AcGa4 (Imma, #74) was studied in ML-r²SCAN, where its estimated band gap equals 0.00 eV.
Within ML-r2SCAN+rVV10, Hg9Br16 (R-3, #148) is found to have an energy of formation of -0.53 eV per atom.